ML-r2SCAN with HSE06's shift predicts that non-crystalline Hf-Ta-Si-Ti-O (cation ratio Hf:Ta:Si:Ti = 52:19:17:12) (remark: a learned potential made the glass; this method failed a lab check) has an estimated Tauc optical gap of 4.50 eV. ML-r2SCAN with HSE06's shift predicts that non-crystalline B<sub>13.3</sub>Zn<sub>12.8</sub>Zr<sub>10.6</sub>La<sub>9.2</sub>O<sub>27.1</sub>N<sub>27.1</sub> (remark: a learned potential made the glass; this method failed a lab check) has an estimated Tauc optical gap of 3.29 eV.